# Machine-learning estimates for possibly hypothetical materials

With ML-r2SCAN, we obtain for the (103) surface of LiAg2P2 [I4/mmm] a work function Φ of 4.57 eV.
With ML-PBEsol, we obtain for the (1 1 0) surface of Al2La10N5 [Fm-3m] a work function Φ of 2.52 eV.
Calculations on the (1 3 1) surface of Ni8SiB2 [C2/m] with ML-r2SCAN yield a work function Φ of 4.99 eV.
With ML-r2SCAN, we obtain for the (0001) surface of NiHg [P6/mmm] a work function Φ of 4.38 eV.